Estimated by a model fitted to DFT

ML-r²SCAN+rVV10 predicts that Fm-3m YH2(110) on F-43m InP(110) (remark: this method failed a lab check: work of separation) has a work of interfacial separation of 1.37 J/m². ML-r²SCAN+rVV10 predicts that P63/mmc Tc(0001) on P6/mmm TaB2(0001) has a work of interfacial separation of 5.49 J/m². ML-r²SCAN+rVV10 predicts that a film of L12 HfIr3(100) on NaTl-type LiGa(100) has a work of interfacial separation of 4.03 J/m². ML-r²SCAN+rVV10 gives a film of cubic InAs(110) on tetragonal CdZnTe2(100) [zincblende (110)] a work of interfacial separation of 1.02 J/m². ML-r²SCAN+rVV10 predicts that a film of hcp Er(0001) on tetragonal CuGaS2(101) (remark: this method failed a lab check: work of separation) has a work of interfacial separation of 2.82 J/m². ML-r²SCAN+rVV10 predicts that a film of tetragonal SrGa4(101) on hexagonal TiB2(10-11) has a work of interfacial separation of 2.47 J/m². ML-r²SCAN+rVV10 predicts that a film of cubic LuRh2(100) on C15 YRh2(110) has a work of interfacial separation of 3.55 J/m². ML-r²SCAN+rVV10 gives a film of monoclinic Pt3Si(110) on rhombohedral MgB9N(0001) (remark: this method failed a lab check: work of separation) a work of interfacial separation of 3.98 J/m². ML-r²SCAN+rVV10 gives Ba(110) on BaF2(110) (fluorite structure) (remark: this method failed a lab check: a work of adhesion's change between two substrates) a work of separation (WoS) of 0.52 J/m². ML-r²SCAN+rVV10 predicts that a film of hexagonal Ti2GaC(0001) on WC-type MoP(0001) has a work of interfacial separation of 4.93 J/m². ML-r²SCAN+rVV10 predicts that a film of cubic Mo3Si(111) on cubic BeS(111)B (remark: this method failed a lab check: work of separation) has a work of interfacial separation of 2.59 J/m². ML-r²SCAN+rVV10 gives a film of tetragonal WB(112) on cubic DyH2(111) a work of interfacial separation of 2.71 J/m².